Estimated by a model fitted to DFT

With estimated r2SCAN, we obtain for Al_Zr with a neighbouring V_Zr carrying total charge -5 in monoclinic ZrO2 a migration barrier of 2.09 eV.